Estimates for ideal, clean interfaces

crystal; theory; remark; work of separation [J/m²]
rhombohedral perovskite LaCuO3(11-20)/orthorhombic scandium monogermanide (111) stack; ML-r2SCAN+rVV10; -; 3.8
B2 NdZn(111)/cubic HfRu(111) stack; ML-r2SCAN+rVV10; -; 3.6
hafnium(0001) bonded to potassium chloride (110); ML-r2SCAN+rVV10; this method failed a lab check: a work of adhesion's change between two substrates; 0.7
cubic lanthanum(111)/body-centered cubic niobium(110) stack; ML-r2SCAN+rVV10; -; 2.8
perovskite Ti3AlN(110)/tetragonal silver aluminum selenide (101) stack; ML-r2SCAN+rVV10; this method failed a lab check: work of separation; 2.7
cubic lanthanum hexaboride (111)/α-Ti3SiC2(0001) stack; ML-r2SCAN+rVV10; -; 3.6
P-6m2 WC(11-20) on Fm-3m PbS(100); ML-r2SCAN+rVV10; this method failed a lab check: work of separation; 2.1
α-W(100)/rhombohedral calcium cyanamide (11-20) stack; ML-r2SCAN+rVV10; this method failed a lab check: work of separation; 1.8
cubic trimolybdenum silicide (110)/cubic Co2MnSi(110) stack; ML-r2SCAN+rVV10; -; 4.4
hexagonal Zr3Al3C5(0001)/cubic zinc selenide (110) stack; ML-r2SCAN+rVV10; this method failed a lab check: work of separation; 1.3
hexagonal LiPd(10-10)/rhombohedral copper indium oxide (11-20) stack; ML-r2SCAN+rVV10; this method failed a lab check: work of separation; 1.9
hexagonal tantalum disilicide (0001)/cubic cadmium sulfide (110) stack; ML-r2SCAN+rVV10; this method failed a lab check: work of separation; 1.4
cubic AuZn(100)/tetragonal Si3Ge(210) [diamond structure (310)] stack; ML-r2SCAN+rVV10; this method failed a lab check: work of separation; 2.1
P21/m HfTe3(001) on P-6m2 WC(11-20); ML-r2SCAN+rVV10; -; 1.3
tetragonal zirconium silicon selenide (001)/orthorhombic silver copper sulfide (110) stack; ML-r2SCAN+rVV10; this method failed a lab check: work of separation; 0.5
cubic TiRu(111)/body-centered cubic potassium(110) stack; ML-r2SCAN+rVV10; -; 1.2
cubic lanthanum tristannide (110)/cubic magnesium stannide (110) stack; ML-r2SCAN+rVV10; this method failed a lab check: work of separation; 1.3
hexagonal tungsten carbide (10-10)/orthorhombic ruthenium diboride (100) stack; ML-r2SCAN+rVV10; -; 4.3
monoclinic Lu2WO6(101)/rhombohedral neodymium aluminate (10-14) stack; ML-r2SCAN+rVV10; -; 2.4
Pnma SrY2O4(001) on I4/mmm Ca4Sb2O(001); ML-r2SCAN+rVV10; -; 0.9
orthorhombic iron carbide (010)/hexagonal tantalum disulfide (0001) stack; ML-r2SCAN+rVV10; -; 2.3
monoclinic ScAl3N4(010) [wurtzite (11-20)]/rhombohedral Bi2GeTe4(0001) stack; ML-r2SCAN+rVV10; -; 0.4
Cmcm NbB(111) on Fm-3m Pb(100); ML-r2SCAN+rVV10; -; 1.9
hexagonal cadmium sulfide (10-10)/cubic strontium oxide (100) stack; ML-r2SCAN+rVV10; -; 0.7